# Neural-network predictions (not calculations)

formula; theory; remark; formation energy per atom [eV/atom]
amorphous aluminum lanthanum silicon titanium oxide (Al0.51La0.42Si0.05Ti0.02O1.535); ML-DFT-r2SCAN; a learned potential made the glass; -3.39
amorphous S-Se-Ge-Si-As (23 at.% Se, 20 at.% Ge, 14 at.% Si and 5 at.% As, balance S); ML-r2SCAN+D3; a learned potential made the glass; -0.34
amorphous As32Sb8Se60; ML-r2SCAN+D3; a learned potential made the glass; -0.05
amorphous S-Ge-Sb-Se (24 at.% Ge, 17 at.% Sb and 8 at.% Se, balance S); ML-r2SCAN+D3; a learned potential made the glass; -0.22
amorphous Te-Si-S (28 at.% Si and 12 at.% S, balance Te); ML-r2SCAN+D3; a learned potential made the glass; -0.08
amorphous Se-Sb-Ge-Ga (25 at.% Sb, 14 at.% Ge and 13 at.% Ga, balance Se); ML-r2SCAN+D3; a learned potential made the glass; -0.24
amorphous aluminum strontium silicon oxide (Al0.66Sr0.17Si0.17O1.5); ML-DFT-r2SCAN; a learned potential made the glass; -3.16
amorphous Se-Sb-As (15 at.% Sb and 14 at.% As, balance Se); ML-r2SCAN+D3; a learned potential made the glass; -0.03
amorphous silicon strontium aluminum oxide (Si0.47Sr0.27Al0.26O1.6); ML-DFT-r2SCAN; a learned potential made the glass; -3.13
amorphous Ge33Si6Se47Te14; ML-r2SCAN+D3; a learned potential made the glass; -0.15
amorphous S-Se-Ge-Si-Sb (25 at.% Se, 24 at.% Ge, 16 at.% Si and 7 at.% Sb, balance S); ML-r2SCAN+D3; a learned potential made the glass; -0.29
amorphous tantalum aluminum silicon oxide (Ta0.51Al0.39Si0.1O2.06); ML-DFT-r2SCAN; a learned potential made the glass; -2.99
amorphous SrSiON (23 at.% Sr, 19.6 at.% Si, 48.3 at.% O and 9.2 at.% N); ML-DFT-r2SCAN; a learned potential made the glass; -2.85
amorphous Se-As-Te-Ge (15 at.% As, 12 at.% Te and 9 at.% Ge, balance Se); ML-r2SCAN+D3; a learned potential made the glass; -0.03
amorphous As-Se-Te (42 at.% Se and 12 at.% Te, balance As); ML-r2SCAN+D3; a learned potential made the glass; 0.02
amorphous Te-As (21 at.% As, balance Te); ML-r2SCAN+D3; a learned potential made the glass; 0.12
amorphous Ge-Si-Se-Te (16 at.% Si, 15 at.% Se and 15 at.% Te, balance Ge); ML-r2SCAN+D3; a learned potential made the glass; -0.01
amorphous Ge44Te43Se13; ML-r2SCAN+D3; a learned potential made the glass; 0.01
amorphous SiTaON (30.5 at.% Si, 5.8 at.% Ta, 40.1 at.% O and 23.6 at.% N); ML-DFT-r2SCAN; a learned potential made the glass; -2.11
amorphous Sb-S (34 at.% S, balance Sb); ML-r2SCAN+D3; a learned potential made the glass; -0.06
amorphous Ga26Si11Se59S4; ML-r2SCAN+D3; a learned potential made the glass; -0.52
amorphous Ta61Si26Y13 oxynitride with 36% N; ML-DFT-r2SCAN; a learned potential made the glass; -2.27
amorphous Se53Ta47 oxide; ML-DFT-r2SCAN; a learned potential made the glass; -2.18
amorphous Te-Se-As-Si (33 at.% Se, 11 at.% As and 6 at.% Si, balance Te); ML-r2SCAN+D3; a learned potential made the glass; 0.02
amorphous S-As-Se-Ge (35 at.% As, 11 at.% Se and 9 at.% Ge, balance S); ML-r2SCAN+D3; a learned potential made the glass; -0.10
amorphous SiLaON (26.9 at.% Si, 10 at.% La, 51.8 at.% O and 11.4 at.% N); ML-DFT-r2SCAN; a learned potential made the glass; -2.76
amorphous silicon magnesium scandium yttrium oxide (Si0.59Mg0.16Sc0.13Y0.12O1.715); ML-DFT-r2SCAN; a learned potential made the glass; -3.12
amorphous Mn71Y16Sc13 oxynitride with 39% N; ML-DFT-r2SCAN; a learned potential made the glass; -1.87
amorphous SiLaON (29.2 at.% Si, 6 at.% La, 59.6 at.% O and 5.2 at.% N); ML-DFT-r2SCAN; a learned potential made the glass; -2.87
amorphous Te-Se-Sb (18 at.% Se and 17 at.% Sb, balance Te); ML-r2SCAN+D3; a learned potential made the glass; 0.02
amorphous B-Te-S-Se-Si (26 at.% Te, 24 at.% S, 9 at.% Se and 8 at.% Si, balance B); ML-r2SCAN+D3; a learned potential made the glass; -0.43
amorphous S-As-Se-Ga (25 at.% As, 7 at.% Se and 3 at.% Ga, balance S); ML-r2SCAN+D3; a learned potential made the glass; -0.04